Estimates, from a fitted model

For each compound: ML-estimated linear thermal expansion coefficient [10⁻⁶/K]; ML-estimated melting point [K]
Hf2InO: 10.2, 1979
BaAl2GeTe6 [R3]: 13.8, 1070
TiW₂O₈: -8.1, 1591
As4Ni3: 12.7, 1060
Au₃Nb: 12.3, 1535
LaB₂: 7.1, 2166
GaCo₂B₂: 11.2, 1415
BiOCl₀.₃₅I₀.₆₅: 20.5, 941
Sb33H20: 19.5, 468
PbTm₂Li₃NaO₇: 16.4, 1574
Ga₂CdSiSe₆: 9.1, 1174
Al₂.₀₁TiO₄.₆₉F₁.₃₁H₀.₄₃: 8.2, 1636
ZrSnO3: 12.7, 1443
SCl₄ (sulfur tetrachloride): 38.0, 254
Ni₂Ge (dinickel germanide): 14.7, 1310
Be₁₃Y: 8.9, 1881
Fe₄Si₃: 12.1, 1475
NbTe (niobium monotelluride): 9.9, 1876
As2F6: 36.2, 299
AuF (gold(I) fluoride): 15.7, 577
Mn₂Cd₂O₇: 7.8, 1297
NiRb₂C₂O₆: 23.5, 1067
AlNaSi₂S₆: 13.4, 1038
ScLiTe₂: 20.1, 1469
Sc₁.₀₀₂Fe₀.₀₀₃Na₀.₉₄Li₀.₀₆O₂: 14.7, 2187
GeIn₆Te₁₀: 12.8, 920
In₅AgO₈: 8.4, 1822
VTaGe: 8.5, 2181
InZr₂KO₆: 6.6, 2120
Ga₀.₀₃₈Ag₀.₉₁₂SbPd: 16.3, 1020
PbNaI₃: 31.5, 650
Sc2CS: 9.9, 2670